Surrogate-model predictions

When a substitutional selenium impurity adjacent to a substitutional gallium impurity (Se_{Si}–Ga_{Si}) in c-Si is calculated with ML-predicted hybrid DFT (HSE06), the binding energy (positive if bound) for (Ga_{Si}-Se_{Si})⁺ from Ga_{Si}⁻ + Se_{Si}²⁺ is 1.41 eV.

When a manganese interstitial adjacent to a vacant oxygen site (Mnᵢ–Va_{O}) in beta-Ga₂O₃ [C2/m, #12] is calculated with ML-estimated hybrid DFT (HSE06) (remark: shallow levels aren't counted), the charge-state transition level (+/0) referenced to the VBM is 3.62 eV.

We ran ML-predicted hybrid DFT (HSE06) on a vacant selenium site adjacent to silver substituting for zinc (Va_{Se}–Ag_{Zn}) in zincblende ZnSe [F4̄3m, #216] and found that its binding energy (positive if bound) for (Ag_{Zn}-Va_{Se})⁺ from Ag_{Zn}⁻ + Va_{Se}²⁺ is 1.19 eV.

We ran ML-estimated hybrid DFT (HSE06) on phosphorus substituting for zirconium adjacent to arsenic substituting for oxygen (P_{Zr}–As_{O}) in m-ZrO₂ and found that its binding energy (positive if bound) for neutral pair from neutral constituents is 3.93 eV.

When C on O's site next to Nb on Ge's site in alpha-quartz GeO2 [P3121] is calculated with ML-predicted hybrid DFT (HSE06), the binding energy (positive if bound) for (C_{O}-Nb_{Ge})⁻ from C_{O}⁻ + Nb_{Ge}⁰ is 2.16 eV.

When arsenic substituting for nitrogen adjacent to aluminum substituting for silicon (As_{N}–Al_{Si}) in beta-Si₃N₄ is calculated with estimated hybrid DFT (HSE06) (remark: shallow levels aren't counted), the charge-state transition level (3+/2+) referenced to the VBM is 0.37 eV.

When a lithium interstitial adjacent to magnesium substituting for indium (Liᵢ–Mg_{In}) in c-In₂O₃ is calculated with ML-predicted hybrid DFT (HSE06), the binding energy (positive if bound) for neutral pair from neutral constituents is 2.49 eV.

When Sn on Al's site next to interstitial H in α-Al2O3 [R-3c] is calculated with ML-estimated hybrid DFT (HSE06) (remark: shallow levels aren't counted), the charge-state transition level (0/-) referenced to the VBM is 6.48 eV.

We ran ML-estimated hybrid DFT (HSE06) on diffusion of the C_{O}-Va_{O} complex in ZnO [P6₃mc, #186] (wurtzite, -2 charge state) and found that its migration barrier is 2.85 eV.

When Mo on Hf's site next to Mo on Hf's site in monoclinic HfO2 [P21/c] is calculated with ML-predicted hybrid DFT (HSE06), the binding energy (positive if bound) for neutral pair from neutral constituents is 0.1 eV.

We ran ML-hybrid DFT (HSE06) on beryllium substituting for aluminum adjacent to arsenic substituting for lanthanum (Be_{Al}–As_{La}) in rhombohedral perovskite LaAlO₃ and found that its binding energy (positive if bound) for Fermi energy at the conduction band edge is -0.31 eV.

When a nitrogen interstitial adjacent to aluminum substituting for silicon (Nᵢ–Al_{Si}) in quartz (SiO₂) [P3₂21, #154] is calculated with ML-estimated hybrid DFT (HSE06) (remark: shallow levels aren't counted), the charge-state transition level (+/0) referenced to the VBM is 1.82 eV.